Surrogate-model predictions

Sr4P2O (001) grown on CdAs2O6 (10-12) | ML-estimated r2SCAN+rVV10 | work of interfacial separation: 2.27 J/m^2
TbMg (100) grown on CoPt (101) | ML-estimated r2SCAN+rVV10 | work of interfacial separation: 3.74 J/m^2
Ta5B6 (010) grown on CdTe (110) | ML-estimated r2SCAN+rVV10 (remark: this method failed a lab check: work of separation) | work of interfacial separation: 1.08 J/m^2
Pt (001)/B-type pentoxide-type Ta2O5 (100) | ML-estimated r2SCAN+rVV10 (remark: this method failed a lab check: a work of adhesion's change between two substrates) | work of separation (WoS): 1.18 J/m^2
LuIr2 (110) grown on Si2N2O (100) | ML-estimated r2SCAN+rVV10 (remark: this method failed a lab check: work of separation) | work of interfacial separation: 3.29 J/m^2
Cu3Sn (100) grown on trigonal GeO2 (10-10) | ML-estimated r2SCAN+rVV10 (remark: this method failed a lab check: work of separation) | work of interfacial separation: 2.24 J/m^2
Fm-3m TbAs(100) on Pnma Cr3C2(001) | ML-estimated r2SCAN+rVV10 | work of interfacial separation: 2.5 J/m^2
Fm-3m Cu(100) on P63/mcm Ti5Si3(10-10) | ML-estimated r2SCAN+rVV10 | work of interfacial separation: 3.84 J/m^2
BiOI (001) grown on CaCd2Sb2 (0001) | ML-estimated r2SCAN+rVV10 | work of interfacial separation: 0.31 J/m^2
P4/mmm TiAl(101) on I4/mcm Pt3Ge(101) | ML-estimated r2SCAN+rVV10 | work of interfacial separation: 4.38 J/m^2
CoAl (100) grown on Ti3Al (0001) | ML-estimated r2SCAN+rVV10 | work of interfacial separation: 5.73 J/m^2
Ba (110)/TiO2 (110) (brookite type) | ML-estimated r2SCAN+rVV10 (remark: this method failed a lab check: a work of adhesion's change between two substrates) | work of separation (WoS): 1.99 J/m^2
NbB2 (10-11) grown on WSe2 (0001) | ML-estimated r2SCAN+rVV10 (remark: this method failed a lab check: work of separation) | work of interfacial separation: 0.6 J/m^2
P4132 Ta3Al2C(110) on Im-3m Li(110) | ML-estimated r2SCAN+rVV10 | work of interfacial separation: 2.41 J/m^2
cubic TaN (100) grown on Fe (100) | ML-estimated r2SCAN+rVV10 | work of interfacial separation: 2.88 J/m^2
HfW2 (111) grown on GeF2 (101) | ML-estimated r2SCAN+rVV10 (remark: this method failed a lab check: work of separation) | work of interfacial separation: 2.68 J/m^2
Cmcm ZrSi(010) on Fm-3m Ag(100) | ML-estimated r2SCAN+rVV10 | work of interfacial separation: 2.2 J/m^2
NiO (100) grown on KMgH3 (110) | ML-estimated r2SCAN+rVV10 | work of interfacial separation: 0.71 J/m^2
hexagonal CdS (0001)B grown on NaYS2 (0001) | ML-estimated r2SCAN+rVV10 | work of interfacial separation: 1.14 J/m^2
CoAl (110)/matlockite-type LaOCl (001) | ML-estimated r2SCAN+rVV10 (remark: this method failed a lab check: a work of adhesion's change between two substrates) | work of separation (WoS): 0.42 J/m^2
fcc Co (110) grown on Ti8C5 (01-12) | ML-estimated r2SCAN+rVV10 | work of interfacial separation: 3.55 J/m^2
WN (10-10) grown on MnSb (10-11) | ML-estimated r2SCAN+rVV10 | work of interfacial separation: 1.3 J/m^2
Cs2S (100) grown on BeAl2O4 (101) | ML-estimated r2SCAN+rVV10 | work of interfacial separation: 1.09 J/m^2
Na (110)/lithiophosphate-type Li3PO4 (110) | ML-estimated r2SCAN+rVV10 (remark: this method failed a lab check: a work of adhesion's change between two substrates) | work of separation (WoS): 0.37 J/m^2